# Properties predicted by machine learning for possibly hypothetical materials

compound, space group, functional, static dielectric constant ε_0
KCrTe2, I4/mcm, ML-r²SCAN and r²SCAN+rVV10, 11.4
AlMgLiS₃, "Cc, monoclinic", ML-HSEsol, 6.42
Sr2CoTaO6, P21/c, ML-r²SCAN+U and HSE06, 21.0
silver tetrabromoaluminate, "P4̄2c, tetragonal", ML-r²SCAN and r²SCAN+rVV10, 4.77
Li₂Si₃BiAsSe₅, "P2₁, monoclinic", ML-r2SCAN meta-GGA, 10.5
NH₄ScF₄, "Cmme, orthorhombic", ML-r²SCAN+U and HSE06, 7.3
Rb2Se3, Cmc21, ML-r²SCAN+rVV10, 7.7
CuTa3O8, Ibam, ML-r2SCAN meta-GGA, 47.1